Surrogate-model predictions

crystal & case & method & remark & E(+2/+1) - E$_{VBM}$ [eV] \\
\hline
m-HfO$_2$ & La substituting for Hf next to N at an interstitial site & ML-HSE06 & shallow levels aren't counted & 1.24 \\